Machine-learning estimates, not calculations

| Compound | Functional | Remark | Work of separation per unit area [J/m^2] |
|---|---|---|---|
| P21/c MoO2(100) on R-3 La4Ti3O12(0001) | surrogate r2SCAN+rVV10 | this method failed a lab check: work of separation | 1.16 |
| Pnnm FeSe2(010) on P3121 AlAsO4(01-12) | surrogate r2SCAN+rVV10 | - | 0.69 |
| CaZn2As2(0001)/cubic zirconia(111) interface | surrogate r2SCAN+rVV10 | - | 0.59 |
| trigonal lanthanum oxide (0001)/ScAl3C3(0001) interface | surrogate r2SCAN+rVV10 | - | 1.81 |
| Ir3Si(101)/Sr3Ti2O7(001) interface | surrogate r2SCAN+rVV10 | this method failed a lab check: work of separation | 1.12 |
| Cmcm CrB(111) on Pm-3m SrMg(100) | surrogate r2SCAN+rVV10 | - | 2.31 |
| calcium chromate (110)/terbium vanadate (110) interface | surrogate r2SCAN+rVV10 | - | 1.06 |
| titanium trialuminide (001)/hexagonal gallium nitride (11-20) interface | surrogate r2SCAN+rVV10 | this method failed a lab check: work of separation | 3.05 |